Estimates, from a fitted model

Columns: ML-estimated band gap [electron volts]; ML-estimated fusion temperature [kelvins]; ML-estimated shear modulus [GPa]; ML-estimated bulk modulus B [GPa]
CsNd0.96La0.04P4O12 = 7.3 1239 26 47
Rb4PbI6 = 3.2 780 5.4 10
SnIn9Ho3S19 = 1.5 1296 26 63
InHg4As3.34Br2.66 = 1.6 680 13 28
YMg0.08Cr0.92Br4 = 2.2 983 10 20
CdS2C2 = 2.9 863 12 25
ZnAlInSe4 = 2.5 1383 22 42
Mn3In2P4O16 = 3.8 1441 45 90
CdIn4As4Se [R3m] = 0.48 1220 25 57
Bi1.51Sb0.49Te3 = 0.15 859 19 37
BaPr0.98Sm0.02CuS3 = 2.2 1551 30 55
KCaBe2Sb2O6F = 4.0 1277 27 53
Li1.8H0.2CO3 = 7.2 849 22 32
Rb0.9K0.1F = 9.9 1003 13 28
Mo2Fe3O11S = 2.0 1198 29 60
Ba3Yb2As4O16 = 3.6 1729 38 76
SrZn0.92SiHg0.08Se4 = 3.0 1257 21 39
Ni6Fe0.95Zn0.05O8 = 3.0 1796 80 190
Se0.95Pd0.05 = 1.5 518 10 16
NaBr0.8Cl0.2 = 7.0 997 12 22
Zn2SiTe4 = 1.7 1121 20 35
Fe3BeSm3O10 = 2.1 1840 74 180
AgInO3 = 1.7 1319 50 140
ScTaO4 = 5.1 2316 90 200
Y2Te3 = 1.1 1798 22 39
Ta1.8V0.2Tl4S11 = 1.6 903 10 22
Ce0.98La0.02ScO3 = 3.3 2483 80 170
Sr4TiPb2GeO12 = 2.6 1710 68 150
BiCsO2 = 2.9 1023 12 24
In0.01Ga0.99Sb = 0.68 952 33 56
ZrPN3 = 3.1 2012 110 200